Predictions of a model fitted to DFT for known or invented materials (not calculations).

ML-r2SCAN with HSE06's shift run on Si₀.₃₂Ta₀.₂₈Zr₀.₂₇Y₀.₁₃O₂.₀₈ glass (remark: a learned potential made the glass; this method failed a lab check) finished: estimated band gap energy by the Tauc method = 5.1 eV
ML-r2SCAN with HSE06's shift run on aluminum silicon oxynitride glass (Al₀.₇₉Si₀.₂₁O₁.₃₃₂N₀.₁₈₂) (remark: a learned potential made the glass; this method failed a lab check) finished: estimated band gap energy by the Tauc method = 5.4 eV
ML-r2SCAN with HSE06's shift run on Si₀.₈₁Zn₀.₁₉Ox glass (remark: a learned potential made the glass; this method failed a lab check) finished: estimated band gap energy by the Tauc method = 5.3 eV
ML-r2SCAN with HSE06's shift run on Hf₀.₅₇Al₀.₃₃Ba₀.₁O₁.₇₃ glass (remark: a learned potential made the glass; this method failed a lab check) finished: estimated band gap energy by the Tauc method = 5.6 eV
ML-r2SCAN with HSE06's shift run on hafnium yttrium oxynitride glass (Hf₀.₉Y₀.₁O₀.₈₃₇N₀.₇₄₂) (remark: a learned potential made the glass; this method failed a lab check) finished: estimated band gap energy by the Tauc method = 3.3 eV
ML-r2SCAN with HSE06's shift run on In₀.₄Te₀.₂₆As₀.₂₃S₀.₁₁ glass (remark: a learned potential made the glass; this method failed a lab check) finished: estimated band gap energy by the Tauc method = 0.6 eV
ML-r2SCAN with HSE06's shift run on amorphous Y52Hf19Si15Lu14 oxide (remark: a learned potential made the glass; this method failed a lab check) finished: estimated band gap energy by the Tauc method = 5.6 eV
ML-r2SCAN with HSE06's shift run on aluminum boron oxynitride glass (Al₀.₉B₀.₁O₀.₆N₀.₆) (remark: a learned potential made the glass; this method failed a lab check) finished: estimated band gap energy by the Tauc method = 4.4 eV
ML-r2SCAN with HSE06's shift run on Ti₀.₅₄Zr₀.₂₄Ta₀.₂₂O₂.₁₁ glass (remark: a learned potential made the glass; this method failed a lab check) finished: estimated band gap energy by the Tauc method = 4.2 eV
ML-r2SCAN with HSE06's shift run on Hf₀.₆₇Nb₀.₁₃Zr₀.₁Al₀.₁O₂.₀₂ glass (remark: a learned potential made the glass; this method failed a lab check) finished: estimated band gap energy by the Tauc method = 4.5 eV
ML-r2SCAN with HSE06's shift run on amorphous Zn43In40Ba17 oxide (remark: a learned potential made the glass; this method failed a lab check) finished: estimated band gap energy by the Tauc method = 2.3 eV
ML-r2SCAN with HSE06's shift run on Ti₀.₉₁Sc₀.₀₉Ox glass (remark: a learned potential made the glass; this method failed a lab check) finished: estimated band gap energy by the Tauc method = 4.0 eV
ML-r2SCAN with HSE06's shift run on Se₀.₆Sb₀.₃₂Te₀.₀₈ glass (remark: a learned potential made the glass; this method failed a lab check) finished: estimated band gap energy by the Tauc method = 1.1 eV
ML-r2SCAN with HSE06's shift run on amorphous La50Nb29Ni17Hf4 oxide (remark: a learned potential made the glass; this method failed a lab check) finished: estimated band gap energy by the Tauc method = 4.5 eV
ML-r2SCAN with HSE06's shift run on amorphous Si87Ba13 oxynitride with 51% N (remark: a learned potential made the glass; this method failed a lab check) finished: estimated band gap energy by the Tauc method = 4.9 eV
ML-r2SCAN with HSE06's shift run on hafnium aluminum oxynitride glass (Hf₀.₅₂Al₀.₄₈O₀.₈₈N₀.₅₈₇) (remark: a learned potential made the glass; this method failed a lab check) finished: estimated band gap energy by the Tauc method = 3.8 eV
ML-r2SCAN with HSE06's shift run on Ta₀.₆₇Zr₀.₃Ba₀.₀₃O₂.₃₁ glass (remark: a learned potential made the glass; this method failed a lab check) finished: estimated band gap energy by the Tauc method = 4.7 eV
ML-r2SCAN with HSE06's shift run on amorphous B41Al38Hf13Si8 oxynitride with 25% N (remark: a learned potential made the glass; this method failed a lab check) finished: estimated band gap energy by the Tauc method = 4.9 eV
ML-r2SCAN with HSE06's shift run on Hf₀.₅₂Lu₀.₃Y₀.₁₈O₁.₇₆ glass (remark: a learned potential made the glass; this method failed a lab check) finished: estimated band gap energy by the Tauc method = 5.5 eV
ML-r2SCAN with HSE06's shift run on amorphous Sb25Se6In48S21 (remark: a learned potential made the glass; this method failed a lab check) finished: estimated band gap energy by the Tauc method = 0.3 eV
ML-r2SCAN with HSE06's shift run on Si₀.₉₃Na₀.₀₇Ox glass (remark: a learned potential made the glass; this method failed a lab check) finished: estimated band gap energy by the Tauc method = 7.6 eV
ML-r2SCAN with HSE06's shift run on amorphous silicon magnesium lanthanum oxide (Si₀.₅₃Mg₀.₃₂La₀.₁₅O₁.₆₀₅) (remark: a learned potential made the glass; this method failed a lab check) finished: estimated band gap energy by the Tauc method = 6.6 eV
ML-r2SCAN with HSE06's shift run on Hf₀.₅₂Si₀.₂₉B₀.₁₉O₁.₉ glass (remark: a learned potential made the glass; this method failed a lab check) finished: estimated band gap energy by the Tauc method = 5.9 eV
ML-r2SCAN with HSE06's shift run on yttrium tungsten zirconium aluminum oxynitride glass (Y₀.₄₄W₀.₂₄Zr₀.₂Al₀.₁₂O₁.₇₈₉N₀.₁₁₄) (remark: a learned potential made the glass; this method failed a lab check) finished: estimated band gap energy by the Tauc method = 4.1 eV
ML-r2SCAN with HSE06's shift run on Li₀.₅₂Ti₀.₄₈O₁.₂₂ glass (remark: a learned potential made the glass; this method failed a lab check) finished: estimated band gap energy by the Tauc method = 4.3 eV
ML-r2SCAN with HSE06's shift run on La₀.₄Ga₀.₃₄Al₀.₂₆Ox glass (remark: a learned potential made the glass; this method failed a lab check) finished: estimated band gap energy by the Tauc method = 5.0 eV
ML-r2SCAN with HSE06's shift run on P₀.₇Hf₀.₃O₂.₃₅ glass (remark: a learned potential made the glass; this method failed a lab check) finished: estimated band gap energy by the Tauc method = 6.6 eV
ML-r2SCAN with HSE06's shift run on P₀.₇₄Ge₀.₁₉Te₀.₀₅Sn₀.₀₂ glass (remark: a learned potential made the glass; this method failed a lab check) finished: estimated band gap energy by the Tauc method = 1.0 eV
ML-r2SCAN with HSE06's shift run on Si₀.₄₆Al₀.₄₄P₀.₁O₁.₈₃ glass (remark: a learned potential made the glass; this method failed a lab check) finished: estimated band gap energy by the Tauc method = 6.6 eV
ML-r2SCAN with HSE06's shift run on P₀.₃₅Ge₀.₃₄Zn₀.₂₁Te₀.₁ glass (remark: a learned potential made the glass; this method failed a lab check) finished: estimated band gap energy by the Tauc method = 0.9 eV
ML-r2SCAN with HSE06's shift run on Si₀.₈₁La₀.₁₁Zr₀.₀₈Ox glass (remark: a learned potential made the glass; this method failed a lab check) finished: estimated band gap energy by the Tauc method = 6.2 eV
ML-r2SCAN with HSE06's shift run on Ti₀.₅Pb₀.₅O₁.₅ glass (remark: a learned potential made the glass; this method failed a lab check) finished: estimated band gap energy by the Tauc method = 3.5 eV